Estimates, from a fitted model

K1.5Tl0.5Mn2Be3F12 datasheet
ML-estimated average volume per atom (typ.): 12.35 Å³
TeH₈C₄I₄ datasheet
ML-estimated average volume per atom (typ.): 18.46 Å³
LiNaSeO₄ (P31c) datasheet
ML-estimated average volume per atom (typ.): 13.97 Å³
KZnRh datasheet
ML-estimated average volume per atom (typ.): 25.0 Å³
RbB₅TeO₁₁F datasheet
ML-estimated average volume per atom (typ.): 12.66 Å³
ErSbSBr₄Cl₈ datasheet
ML-estimated average volume per atom (typ.): 32.4 Å³
FeMoN2 datasheet
ML-estimated average volume per atom (typ.): 9.60 Å³
Be3Nb2H4O10 datasheet
ML-estimated average volume per atom (typ.): 10.74 Å³
SmNbRuO₆ datasheet
ML-estimated average volume per atom (typ.): 12.90 Å³
LaSc₃C₁₅N₉F₁₅ datasheet
ML-estimated average volume per atom (typ.): 16.83 Å³
BaZr₂Cu₂F₁₄ datasheet
ML-estimated average volume per atom (typ.): 14.36 Å³
LaSi1.5Ga0.5Ag2 (I4/mmm) datasheet
ML-estimated average volume per atom (typ.): 20.4 Å³